Properties predicted by machine learning for real and hypothetical materials (not first-principles results):

When Mo$_{2}$Os$_{7}$C [P$\bar{6}$m2] is calculated with ML-DFT (r2SCAN), the 13 component of the elastic stiffness tensor in Voigt notation is 202 GPa.

We ran ML-DFT (r2SCAN) on Rb$_{4}$BaNa$_{4}$ZrAl$_{2}$F$_{20}$ [P$\bar{1}$] and found that its 13 component of the elastic stiffness tensor in Voigt notation is 26 GPa.

When SrCuIn$_{6}$ [P4/mmm] is calculated with ML-DFT (r2SCAN), the 13 component of the elastic stiffness tensor in Voigt notation is 38 GPa.

We ran ML-DFT (r2SCAN) on Sn$_{4}$AuGeC$_{2}$ [Imm2] and found that its 13 component of the elastic stiffness tensor in Voigt notation is 44 GPa.

We ran ML-r2SCAN+rVV10 on Ga$_{2}$Ge$_{2}$SeS [R3m] and found that its 13 component of the elastic stiffness tensor in Voigt notation is 13 GPa.

When NiPt2Cu2 [C2/m] is calculated with ML-DFT (r2SCAN), the 13 component of the elastic stiffness tensor in Voigt notation is 151 GPa.

When InGaF$_{4}$ [Cc] is calculated with ML-DFT (r2SCAN), the 13 component of the elastic stiffness tensor in Voigt notation is 20 GPa.

When Sc$_{3}$Ru$_{2}$Pt [Cm] is calculated with ML-DFT (r2SCAN), the 13 component of the elastic stiffness tensor in Voigt notation is 102 GPa.

When Ba2Gd(BO3)2Cl [P21/m] is calculated with ML-DFT (r2SCAN), the 13 component of the elastic stiffness tensor in Voigt notation is 49 GPa.

We ran ML-DFT (r2SCAN) on La6Pt13Ge [P3m1] and found that its 13 component of the elastic stiffness tensor in Voigt notation is 102 GPa.

We ran ML-DFT (r2SCAN) on ZrTiZn$_{2}$Si$_{2}$ [P1] and found that its 13 component of the elastic stiffness tensor in Voigt notation is 65 GPa.

We ran ML-DFT (r2SCAN) on Nb$_{2}$Mo$_{2}$C$_{3}$ [Cmmm] and found that its 13 component of the elastic stiffness tensor in Voigt notation is 184 GPa.